Machine-learning estimates for possibly hypothetical materials:

- monoclinic Ir2Pt3P10 (iridium platinum phosphide) [Pc]: ML-r2SCAN bulk modulus 196 GPa
- orthorhombic MgSiN2 [Pna2_1], vacant Mg site (Va_{Mg}): ML-r2SCAN with HSE06 band edges (remark: further charges may be stable) transition level above valence band (+1/0) 0.73 eV